Surrogate-model predictions for real and hypothetical materials

With ML-hybrid DFT (HSE06), we obtain for calcium lead sulfide (CaPbS2) [Cmmm] an electronic permittivity of 7.5.
Calculations on Y16Si6Te3P2Se3 [Imm2] with ML-r2SCAN+rVV10 yield a bulk modulus of 76 GPa.
Calculations on the (0001) surface of Pt3Zn4 [R-3m] with ML-DFT (r2SCAN) yield a work function of 4.6 eV.
Calculations on carbon in platinum at 800 K with ML-DFT (r2SCAN) yield a free energy of segregation to grain boundaries of -0.3 eV.
With ML-DFT (r2SCAN), we obtain for yttrium copper carbide (Y2Cu2C) [R-3m] a formation energy of -0.2 eV per atom.
Calculations on 1L-BiOI on a NbSe2 electrode with ML-r2SCAN+rVV10 yield a unrelaxed work of separation of 0.2 J/m².
Calculations on intermetallic MoAu6Ag [P4/mmm] with ML-DFT (r2SCAN) yield a formation energy of 0.1 eV per atom.
With ML-r2SCAN+rVV10 and HSE06, we obtain for rubidium lithium protactinium sulfide (Rb2Li2PaS4) [P1] an electronic permittivity of 4.0.